Surrogate-model predictions

| Crystal | Symmetry | System | Theory | Remark | Result |
|---|---|---|---|---|---|
| wurtzite aluminum nitride | P63mc, No. 186 | In_Al-Si_Al associate | ML-HSE06 | shallow levels aren't counted | transition level above valence band (+1/-1) 5.34 eV |
| hexagonal boron nitride | - | Cl_N-In_B associate | surrogate HSE06 | shallow levels aren't counted | transition level above valence band (0/-1) 4.52 eV |
| zinc-blende gallium antimonide | - | La_Ga-Mg_Ga associate | estimated HSE06 | shallow levels aren't counted | transition level above valence band (0/-1) 0.06 eV |
| beta-Ga2O3 | C2/m | Ca on Ga's site next to interstitial N | ML-estimated HSE06 | shallow levels aren't counted | transition level above valence band (+2/+1) 0.47 eV |
| m-hafnia | - | C_Hf-Nb_Hf associate | surrogate HSE06 | shallow levels aren't counted | transition level above valence band (-4/-5) 5.28 eV |
| diamond-cubic Ge | Fd-3m | Mg on Ge's site next to interstitial O | ML-estimated HSE06 | shallow levels aren't counted | transition level above valence band (0/-2) 0.1 eV |
| InGaZnO4 | P2/m | interstitial Ga next to interstitial H, an ordered alloy | ML-estimated HSE06 | shallow levels aren't counted | transition level above valence band (+2/0) 2.97 eV |
| cubic Sc2O3 | Ia-3 | interstitial Cu next to interstitial H | estimated HSE06 | shallow levels aren't counted | transition level above valence band (+2/0) 3.41 eV |
| α-quartz germania | P3121, No. 152 | Be_Ge-Fe_Ge associate | ML-HSE06 | shallow levels aren't counted | transition level above valence band (0/-1) 2.5 eV |
| 3C-gallium(III) phosphide | - | Cl_P-S_P associate | ML-HSE06 | shallow levels aren't counted | transition level above valence band (+3/+2) 1.02 eV |
| alpha-Al2O3 | R-3c | Sb on Al's site next to Si on O's site | ML-estimated HSE06 | shallow levels aren't counted | transition level above valence band (+4/+2) 2.13 eV |
| ordered Hf0.5Zr0.5O2 | Pc, No. 7 | Ag_Zr-W_Hf associate, ordered arrangement of the alloy atoms | ML-predicted HSE06 | shallow levels aren't counted | transition level above valence band (-1/-2) 3.62 eV |
| sinoite (disilicon dinitride oxide) | - | Al_Si-Se_O associate | ML-HSE06 | shallow levels aren't counted | transition level above valence band (+1/0) 1.35 eV |
| zinc-blende InP | F-43m | Ba on In's site next to Ti on In's site | ML-HSE06 | shallow levels aren't counted | transition level above valence band (+1/0) 0.09 eV |
| 4H-SiC | P63mc | As on Si's site next to O on Si's site | ML-HSE06 | shallow levels aren't counted | transition level above valence band (+1/0) 2.42 eV |
| hexagonal lanthana | P-3m1, No. 164 | As_La-C_O associate | ML-predicted HSE06 | shallow levels aren't counted | transition level above valence band (+8/+6) 1.6 eV |
| zinc-blende Si0.5Ge0.5 | - | V_Ge-Cr_i associate, ordered arrangement of the alloy atoms | ML-predicted HSE06 | shallow levels aren't counted | transition level above valence band (0/-1) 0.52 eV |
| zinc-blende ZnS | F-43m, No. 216 | Ni_i-Zn_i associate | estimated HSE06 | shallow levels aren't counted | transition level above valence band (+2/0) 2.32 eV |
| rhombohedral LAO | - | In_La-Zr_La associate | ML-estimated HSE06 | shallow levels aren't counted | transition level above valence band (+1/0) 4.81 eV |
| quartz (silicon dioxide) | P3221, No. 154 | Y_Si-Cr_i associate | ML-estimated HSE06 | shallow levels aren't counted | transition level above valence band (0/-1) 5.85 eV |
| m-zirconium dioxide | - | Nb_Zr-W_Zr associate | surrogate HSE06 | shallow levels aren't counted | transition level above valence band (+2/+1) 3.35 eV |
| CaF2 | Fm-3m | Li on Ca's site next to a vacancy of F | ML-HSE06 | shallow levels aren't counted | transition level above valence band (+1/0) 0.92 eV |
| cubic indium(III) oxide | - | Ga_In-V_In associate | ML-HSE06 | shallow levels aren't counted | transition level above valence band (+2/+1) 0.55 eV |
| diamond cubic Si | Fd-3m | Sc on Si's site next to interstitial N | ML-HSE06 | shallow levels aren't counted | transition level above valence band (+1/0) 0.14 eV |
| wurtzite zinc(II) oxide | P63mc, No. 186 | Li_Zn-P_O associate | estimated HSE06 | shallow levels aren't counted | transition level above valence band (0/-1) 1.7 eV |
| carbon | Fd-3m, No. 227 | complex formed by magnesium at a substitutional site and the vanadium interstitial | estimated HSE06 | shallow levels aren't counted | transition level above valence band (+1/0) 2.14 eV |
| rutile TiO2 | P42/mnm | In on Ti's site next to Ta on Ti's site | ML-HSE06 | shallow levels aren't counted | transition level above valence band (+2/+1) 0.24 eV |
| B1 magnesia | - | F_O-Na_i associate | estimated HSE06 | shallow levels aren't counted | transition level above valence band (+2/0) 6.13 eV |
| tetragonal STO | - | Sb_Sr-Zn_Sr associate | ML-HSE06 | shallow levels aren't counted | transition level above valence band (+4/+3) 0.21 eV |
| rutile SnO2 | P42/mnm | Ca on Sn's site next to Ga on O's site | surrogate HSE06 | shallow levels aren't counted | transition level above valence band (+3/+1) 1.6 eV |
| cubic aluminum arsenide | - | Si_As-Zn_Al associate | ML-HSE06 | shallow levels aren't counted | transition level above valence band (0/-1) 0.1 eV |
| 2H-tungsten diselenide | P63/mmc, No. 194 | Al_W-Nb_W associate | ML-predicted HSE06 | shallow levels aren't counted | transition level above valence band (0/-1) 0.18 eV |